NiTe(0001) slab [No. 166]; ML-BEEF-vdW, on RPBE's structures; E_ads of OH (BEEF-vdW): 1.21 eV
Si₀.₁₂₅Ge₀.₇₈₁₂₅Sn₀.₀₉₃₇₅–MgS₀.₆₂₅Se₀.₃₇₅ heterointerface, pseudomorphic on In₀.₅Al₀.₅As(001); ML-HSE06 + spin-orbit coupling (remark: this method failed a lab check); hole barrier from Si₀.₁₂₅Ge₀.₇₈₁₂₅Sn₀.₀₉₃₇₅ into MgS₀.₆₂₅Se₀.₃₇₅: 2.42 eV
Cd₅Ta₄O₁₅ [No. 165]; ML-HSE06 hybrid DFT; electronic part of the relative permittivity (εel): 4.61
Pt3Sn on CdSe(000-1); ML-r²SCAN with HSE06 band edges (remark: this method failed a lab check); n-SBH: 0.13 eV
PaAsTe [No. 129]; ML-r2SCAN meta-GGA; intraband plasma frequency: 2.67 eV
Cu₂O [No. 224], carbon-for-oxygen substitution; ML-HSE06 hybrid DFT (remark: further charges may be stable); transition level ε(0/−1) measured from the VBM: 1.05 eV
SrMg₂CrH₈ [No. 164]; ML-r2SCAN meta-GGA; rigidity modulus: 35.1 GPa
Ca₂RhPd₄Sn₃ [No. 115]; ML-r2SCAN meta-GGA; ΔHf: -0.61 eV per atom
InI(010)/cubic CdS(110) heterointerface, lattice match 2; ML-r²SCAN+rVV10 with HSE06 band edges; hole barrier from InI into CdS: 1.38 eV
NbGe₂(101̄0)/SnTe(111) interface; ML-r²SCAN+rVV10 with HSE06 band edges (remark: this method failed a lab check); n-SBH: 0.19 eV
Cd3(BS3)2 [Pnnm], (101) surface, from the bulk band edges; ML-r2SCAN meta-GGA; ionization energy: 6.15 eV
Pb(111) contact to InSe monolayer; ML-r²SCAN+rVV10 with HSE06 band edges (remark: this method failed a lab check); n-SBH: 0.09 eV
Rb2MgPo2 [Ibam]; ML-r2SCAN meta-GGA; bulk elastic modulus: 14.0 GPa
NaTe₂ [No. 166]; ML-HSE06 hybrid DFT; predicted energy gap: 0.00 eV
Zr₃Nb₁₃ [No. 221]; ML-r2SCAN meta-GGA; rigidity modulus: 19.4 GPa
CdPb₂O₂Cl₂ bilayer; ML-r²SCAN+rVV10 (remark: this method failed a lab check); interfacial work of separation: 0.358 J m-2
amorphous aluminum silicon strontium oxide (Al0.47Si0.27Sr0.26O1.505); an ML model of a learned potential; ρ: 3.16 g/cm^3
La₃AlO₆(112̄) slab [No. 14]; ML-r2SCAN meta-GGA; surface formation energy: 0.96 J m-2
Mg₂SCl₂(0001) slab [No. 164]; ML-r²SCAN+rVV10; ionization energy: 7.35 eV
SrCuSbOSe₂ [No. 11], fluorine-for-oxygen substitution; ML-HSE06 hybrid DFT (remark: further charges may be stable); transition level ε(+1/0) measured from the VBM: 1.22 eV
cubic Ca₂Ge; ML-r2SCAN meta-GGA; orientation-averaged linear expansion coefficient α(300 K): 13.8 ×10⁻⁶ K⁻¹
ZnScCrS₄ [No. 74]; ML-HSEsol (remark: without LO-TO splitting); top zone-centre optical mode: 395 cm^-1
MgPd₅In₂ [No. 139]; ML-r2SCAN meta-GGA; intraband plasma frequency: 5.50 eV
Ti₂VBi [No. 131]; ML-r2SCAN meta-GGA; ΔHf: -0.11 eV per atom